Approximate values: calculated results with some random noise added.

In this work, the binding energy (positive if they attract) (Nb_Mo(-1) + v_S(0) + h⁺ → Nb_Mo–v_S(0)) for a nearest-neighbor Nb_Mo–V_S pair in 2H-MoS2 (#194) at the approximate HSE06 level is 0.1 eV.
The binding energy (positive if they attract) (Fermi level at mid-gap) for a nearest-neighbor Al_La–Y_La pair in A-type La2O3, according to approximate HSE06, is 0.36 eV.
Going by approximate HSE06, the binding energy (positive if they attract) (Ca_Hf(-2) + Sr_Hf(-2) → Ca_Hf–Sr_Hf(-4)) for a nearest-neighbor Ca_Hf–Sr_Hf pair in monoclinic HfO2 should be -0.96 eV.
Evaluating the binding energy (positive if they attract) (C_O(-2) + v_O(+2) → C_O–v_O(0)) for a nearest-neighbor C_O–V_O pair in o-HfO2 (#29) with approximate r2SCAN gives 1.71 eV.
Approximate HSE06 puts the binding energy (positive if they attract) (Sb_Sn(+1) + Zn_Sn(-1) → Sb_Sn–Zn_Sn(0)) for a nearest-neighbor Sb_Sn–Zn_Sn pair in rutile O2Sn (#136) at 1.07 eV.
